Surrogate-model predictions

{"formula": "orthorhombic PdSi(101)/orthorhombic AlInN₂(110) [wurtzite (10-10)] stack", "xc": "ML-predicted r2SCAN+rVV10", "remark": "this method failed a lab check: work of separation", "work of separation [J/m²]": 2}
{"formula": "R-3m KDyS2(10-14) on F-43m AlAs(110)", "xc": "ML-predicted r2SCAN+rVV10", "work of separation [J/m²]": 0.7}
{"formula": "Zr(0001) on Ta2C(01−11) (anti-CdI2 structure)", "xc": "ML-predicted r2SCAN+rVV10", "remark": "this method has passed no lab check, and failed one on pairs that react", "work of separation [J/m²]": 4.2}
{"formula": "tetragonal FePt(100)/cubic SrTiO₃(100) stack", "xc": "ML-predicted r2SCAN+rVV10", "remark": "this method failed a lab check: work of separation", "work of separation [J/m²]": 2.3}
{"formula": "R-3c LaAlO3(10-14) on I4/mmm Ba4As2O(001)", "xc": "ML-predicted r2SCAN+rVV10", "work of separation [J/m²]": 0.9}
{"formula": "B2 YAg(110)/β-W(110) stack", "xc": "ML-predicted r2SCAN+rVV10", "work of separation [J/m²]": 3.5}
{"formula": "orthorhombic Mo₂C(111)/cubic Mo₃Ga(100) stack", "xc": "ML-predicted r2SCAN+rVV10", "work of separation [J/m²]": 4.9}
{"formula": "Ba(110) on Nb-ended Nb2AlC(0001) (211 MAX structure)", "xc": "ML-predicted r2SCAN+rVV10", "remark": "this method has passed no lab check, and failed one on pairs that react", "work of separation [J/m²]": 2}
{"formula": "C15 LuIr₂(111)/hexagonal Pt₂Ge(101̄0) stack", "xc": "ML-predicted r2SCAN+rVV10", "work of separation [J/m²]": 4.1}
{"formula": "Pm-3m Cu3Au(100) on Pnma SrNbO3(101)", "xc": "ML-predicted r2SCAN+rVV10", "work of separation [J/m²]": 1.8}
{"formula": "cubic TbHg(100)/tetragonal Cr₅B₃(001) stack", "xc": "ML-predicted r2SCAN+rVV10", "work of separation [J/m²]": 4}
{"formula": "Ni(001) on a TaN(101̄0) (tungsten carbide structure) substrate", "xc": "ML-predicted r2SCAN+rVV10", "remark": "this method has passed no lab check, and failed one on pairs that react", "work of separation [J/m²]": 3.1}
{"formula": "Fm-3m TbTe(100) on P-31c Ti3O(0001)", "xc": "ML-predicted r2SCAN+rVV10", "work of separation [J/m²]": 2.1}
{"formula": "L10 NbIr(110)/rhombohedral CaMgC₂O₆(101̄4) stack", "xc": "ML-predicted r2SCAN+rVV10", "remark": "this method failed a lab check: work of separation", "work of separation [J/m²]": 1.1}
{"formula": "fluorite-type NiSi₂(111)/tetragonal NbAs(101) stack", "xc": "ML-predicted r2SCAN+rVV10", "work of separation [J/m²]": 2.4}
{"formula": "Fm-3m Al(110) on Cmcm Hf3AlN(010)", "xc": "ML-predicted r2SCAN+rVV10", "work of separation [J/m²]": 3.4}
{"formula": "Pnma Ru2Si(001) on I-42m Zr3GeO8(101)", "xc": "ML-predicted r2SCAN+rVV10", "remark": "this method failed a lab check: work of separation", "work of separation [J/m²]": 1.8}
{"formula": "P-3m1 Ni2In3(0001) on Im-3m Li(110)", "xc": "ML-predicted r2SCAN+rVV10", "work of separation [J/m²]": 2.1}
{"formula": "trigonal IrGe₄(0001)/hexagonal Ti(0001) stack", "xc": "ML-predicted r2SCAN+rVV10", "work of separation [J/m²]": 4}
{"formula": "Im-3m Ta(110) on I4/mcm W5Si3(100)", "xc": "ML-predicted r2SCAN+rVV10", "work of separation [J/m²]": 3.6}
{"formula": "P-3m1 BaMg2P2(0001) on P-3m1 Er2O2Se(01-11)", "xc": "ML-predicted r2SCAN+rVV10", "work of separation [J/m²]": 0.9}
{"formula": "cubic Nb₃Sn(110)/hcp Lu(0001) stack", "xc": "ML-predicted r2SCAN+rVV10", "work of separation [J/m²]": 3.3}
{"formula": "tetragonal V₃B₂(110)/orthorhombic LaScO₃(001) stack", "xc": "ML-predicted r2SCAN+rVV10", "remark": "this method failed a lab check: work of separation", "work of separation [J/m²]": 2.7}
{"formula": "P-3m1 SrZn2P2(10-11) on P42/mmc PtS(110)", "xc": "ML-predicted r2SCAN+rVV10", "work of separation [J/m²]": 1.5}